Q: What does ML-r²SCAN+rVV10 give for rhombohedral BiFeO3(11-20)/cubic LaN(100) (remark: this method failed a lab check)?
A: The work of separation is 1.63 J/m².

Task: estimate the ML-r²SCAN+rVV10 result for orthorhombic Cr3C2(001)/tetragonal ZnSnAs2(101), fit 2 (remark: this method failed a lab check).
Answer: work of separation 2.35 J/m²

Task: estimate the ML-r²SCAN+rVV10 result for cubic YH2(111)/orthorhombic SrZnO2(001) (remark: this method failed a lab check).
Answer: work of separation 1.43 J/m²

Q: What does ML-r²SCAN+rVV10 give for monoclinic TaAs2(20-1)/tetragonal MgH2(110) (remark: this method failed a lab check)?
A: The work of separation is 0.92 J/m².

Q: What does ML-r²SCAN+rVV10 give for hexagonal Ru(10-11)/cubic Lu2O3(110) (remark: this method failed a lab check)?
A: The work of separation is 1.72 J/m².

Task: estimate the ML-r²SCAN+rVV10 result for cubic TiN(100)/tetragonal HgI2(001) (remark: this method failed a lab check).
Answer: work of separation 0.62 J/m²

Q: What does ML-r²SCAN+rVV10 give for rhombohedral BaGeF6(10-10)/tetragonal FePt(001) (remark: this method failed a lab check)?
A: The work of separation is 0.79 J/m².

Task: estimate the ML-r²SCAN+rVV10 result for P-3m1 SnSe2(0001) on P42/mnm SnO2(110) (remark: this method failed a lab check).
Answer: work of separation 0.34 J/m²

Task: estimate the ML-r²SCAN+rVV10 result for chalcopyrite AgAlTe2(101)/fcc Au(111) (remark: this method failed a lab check).
Answer: work of separation 1.19 J/m²

Task: estimate the ML-r²SCAN+rVV10 result for cubic Mg2Sn(111)/cubic BaMoO3(100) (remark: this method failed a lab check).
Answer: work of separation 1.52 J/m²

Q: What does ML-r²SCAN+rVV10 give for trigonal GeO2(10-11)/rhombohedral SrZrN2(10-14), fit 2 (remark: this method failed a lab check)?
A: The work of separation is 2.07 J/m².

Q: What does ML-r²SCAN+rVV10 give for cubic AgBr(110)/tetragonal KrF2(101) (remark: this method failed a lab check)?
A: The work of separation is 0.67 J/m².

Q: What does ML-r²SCAN+rVV10 give for CsCl-type PrCd(110)/cubic Si(111), fit 2 (remark: this method failed a lab check)?
A: The work of separation is 2.52 J/m².

Q: What does ML-r²SCAN+rVV10 give for NiAs-type RhTe(10-10)/rhombohedral NaLuS2(10-14) (remark: this method failed a lab check)?
A: The work of separation is 0.37 J/m².

Q: What does ML-r²SCAN+rVV10 give for tetragonal TaO2(110)/zinc-blende AlSb(110) (remark: this method failed a lab check)?
A: The work of separation is 1.00 J/m².

Task: estimate the ML-r²SCAN+rVV10 result for trigonal BaMg2As2(0001)/rock-salt MgO(100) (remark: this method failed a lab check).
Answer: work of separation 0.67 J/m²